Calculated results with some random noise added

At the approximate DFT-HSE06 level, La$_{Zr}$–Mg$_{Hf}$ in ordered Hf$_{0.5}$Zr$_{0.5}$O$_2$ in Pc (an ordered alloy) (remark: the host may rearrange around La_Zr–Mg_Hf(0); the host may rearrange around Mg_Hf(0)) shows a binding energy E$_b$ for neutral pair from neutral constituents (positive = bound) of 1.32 eV.
At the approximate DFT-HSE06 level, Cl$_{O}$–Hf$_{Al}$ in sapphire (Al$_2$O$_3$) (remark: Cl_O–Hf_Al(0) has rearranged away from the named sites; the host may rearrange around Cl_O–Hf_Al(0)) shows a (1+/0) CTL above the VBM of 6.18 eV.
At the approximate DFT-HSE06 level, N$_{O}$–Sc$_{Hf}$ in monoclinic HfO$_2$ (remark: N_O–Sc_Hf(+4) has rearranged away from the named sites) shows a binding energy E$_b$ for (N$_{O}$-Sc$_{Hf}$)$^{••••}$ formed from N$_{O}^{••••}$ + Sc$_{Hf}^{×}$ (positive = bound) of 1.87 eV.
At the approximate DFT-r2SCAN level, diffusion of interstitial Cl in rhombohedral LaAlO$_3$ in R$\bar{3}$c (charge state -1) (remark: The lowest form's or the saddle's largest moves, in the smaller cell and then in HSE06, add up to over 0.8 Å, so HSE06's value is less sure) shows a migration energy (E$_m$) for three-dimensional transport of 0.53 eV.
According to approximate DFT-r2SCAN, diffusion of the In$_{Si}$-V$_{Si}$ complex in Si (charge state 0, unpaired electrons: 1) has a migration energy (E$_m$) for three-dimensional transport of 2.25 eV.
According to approximate DFT-HSE06, V$_{C}$ in cubic diamond (C) has a (1+/0) CTL below the CBM of 4.7 eV.
According to approximate DFT-HSE06, Cl on O's site next to interstitial H in beta-Ga2O3 in C2/m has a binding energy E$_b$ for (Cl$_{O}$-H$_{i}$)$^{••}$ formed from Cl$_{O}^{•}$ + H$_{i}^{•}$ (positive = bound) of -0.73 eV.
According to approximate DFT-HSE06, Al$_{Si}$ in hafnon (HfSiO$_4$) has a (1+/0) CTL above the VBM of 0.43 eV.
According to approximate DFT-HSE06, Ga on Si's site next to Sc on Si's site in 4H-SiC in P63mc has a (1-/2-) CTL below the CBM of 2.02 eV.
At the approximate DFT-HSE06 level, Li$_{Ga}$–F$_{i}$ in GaN (remark: Li_Ga–F_i(0) can rearrange into a lower defect; Li_Ga–F_i can rearrange into a lower defect; F_i can rearrange into a lower defect) shows a binding energy E$_b$ for (Li$_{Ga}$-F$_{i}$)$^{×}$ formed from Li$_{Ga}$′ + F$_{i}^{•}$ (positive = bound) of 2.24 eV.
At the approximate DFT-HSE06 level, Mg$_{Si}$–H$_{i}$ in alpha-quartz SiO$_2$ (remark: the host may rearrange around Mg_Si(0)) shows a binding energy E$_b$ for neutral pair from neutral constituents (positive = bound) of 5.92 eV.
According to approximate DFT-HSE06, Mo$_{In}$–Si$_{In}$ in bixbyite In$_2$O$_3$ in Ia$\bar{3}$ has a binding energy E$_b$ for neutral pair from neutral constituents (positive = bound) of -0.18 eV.
At the approximate DFT-HSE06 level, Cl$_{O}$–Nb$_{Zr}$ in monoclinic ZrO$_2$ in P2$_1$/c shows a binding energy E$_b$ for (Cl$_{O}$-Nb$_{Zr}$)$^{••}$ formed from Cl$_{O}^{•}$ + Nb$_{Zr}^{•}$ (positive = bound) of -0.15 eV.
At the approximate DFT-r2SCAN level, vanadium migration by the interstitial mechanism in BeO in P63mc (wurtzite, charge +2, unpaired electrons: 3) shows a migration energy barrier E$_m$ parallel to the (0 0 1) plane of 1.66 eV.
According to approximate DFT-HSE06, As$_{Ga}$–Be$_{Ga}$ in GaAs has a binding energy E$_b$ for Fermi level in the middle of the gap (positive = bound) of 0.47 eV.
At the approximate DFT-HSE06 level, F$_{O}$–Li$_{Zn}$ in InGaZnO$_4$ in P2/m (an ordered alloy) shows a binding energy E$_b$ for (F$_{O}$-Li$_{Zn}$)$^{×}$ formed from F$_{O}^{•}$ + Li$_{Zn}$′ (positive = bound) of 0.74 eV.
At the approximate DFT-HSE06 level, Al$_{La}$–Zr$_{La}$ in A-type La$_2$O$_3$ shows a binding energy E$_b$ for (Al$_{La}$-Zr$_{La}$)′ formed from Al$_{La}^{×}$ + Zr$_{La}$′ (positive = bound) of 0.79 eV.
At the approximate DFT-HSE06 level, Si$_{Ge}$–V$_{Ge}$ in Ge shows a binding energy E$_b$ for (Si$_{Ge}$-V$_{Ge}$)′′ formed from Si$_{Ge}^{×}$ + V$_{Ge}$′′ (positive = bound) of -0.14 eV.
At the approximate DFT-HSE06 level, diffusion of interstitial Cl in rutile SnO$_2$ in P4$_2$/mnm (charge state -1) shows a migration barrier E$_m$ in the [0 0 1] direction of 0.12 eV.
According to approximate DFT-HSE06, Hf$_{Y}$–Zr$_{Y}$ in bixbyite Y$_2$O$_3$ has a (0/1-) CTL above the VBM of 5.38 eV.
According to approximate DFT-r2SCAN, diffusion of interstitial Cu in anatase TiO$_2$ in I4$_1$/amd (charge state +1) has a migration energy (E$_m$) for three-dimensional transport of 0.43 eV.
At the approximate DFT-HSE06 level, As on Te's site next to As on Te's site in zinc-blende CdTe in F-43m shows a binding energy E$_b$ for (As$_{Te}$-As$_{Te}$)′′ formed from As$_{Te}$′ + As$_{Te}$′ (positive = bound) of -0.24 eV.